K2Ra2O3 (C2/m)
functional: ML-r2SCAN meta-GGA
modulus of elasticity in shear: 13.5 GPa

NaLi2AcAs2 (P-3m1)
functional: ML-r2SCAN meta-GGA
modulus of elasticity in shear: 36.4 GPa

CdZn4Te5 (I-4m2)
functional: ML-r2SCAN meta-GGA
modulus of elasticity in shear: 22.1 GPa

Na3Bi2PuS6 (C2/m)
functional: ML-r2SCAN+rVV10
modulus of elasticity in shear: 27.6 GPa